Throughout this document, values are a machine-learned model's estimates of what the named functional would produce, not calculations or measurements. Some random noise has been added.

With the estimated r2SCAN+rVV10 functional, the relaxed work of separation (cost per unit area of detaching the film, with the impurity on the more favourable face) for Au(001)/CrB-type VB(111) with 5.7e14 atoms/cm² of Cl between film and substrate (remark: this method has passed no lab check, and failed one on pairs that react) works out to 0.9 J/m2.
For the Sn(100)/spinel-type ZnAl2O4(001) interface with 9.2 atoms/nm² of B (remark: not checked against measurements), the interfacial work of separation (both surfaces relaxed, impurity retained by the one that binds it more strongly) at the estimated r2SCAN level of theory is about 1.0 J/m2.
The estimated r2SCAN value of the film-substrate work of separation (including relaxation, with the impurity remaining on the surface where it is more stable) for Sb(0001) bonded to TaSi2(10-11) (C40 structure) with H at a dose of 4.1e14 cm^-2 in between (remark: not checked against measurements) is about 0.8 J/m².
Applied to the interface between La(001) and wurtzite-type GaN(11-20) containing 1.3e15 atoms/cm² of O (remark: this method failed its lab check), estimated r2SCAN+rVV10 gives the impurity-modified work of separation as 0.82 J/m2.
For Cu(111) deposited over 5.4 atoms of O per square nanometre on Li2SiO3(100) (lithium metasilicate structure) (remark: not checked against measurements), the estimated r2SCAN relaxed work of separation is about 0.3 J/m².
[estimated r2SCAN] The work of adhesion (energy per area to part the interface into relaxed surfaces, leaving the impurity where the energy is lower) for Au(111)/Nb2O5(111) (B-type pentoxide structure) with S at an areal density of 11.9 nm^-2 between film and substrate (remark: not checked against measurements) is 0.1 J/m2.
Using estimated r2SCAN+rVV10, we find that the relaxed work of separation for the interface between Ta(110) and Al-ended 211 MAX-type Ti2AlN(0001) containing 2.6e14 O atoms per square centimetre (remark: this method has passed no lab check, and failed one on pairs that react) is 3.10 J/m².
Result for a layer of Ta(110) on a substrate of BeO(11-20) (wurtzite structure) with Cr at a coverage of 1.00 ML sandwiched between them (remark: not checked against measurements), estimated r2SCAN level, relaxed work of separation (impurity left on the energetically preferred surface): 1.5 J/m².
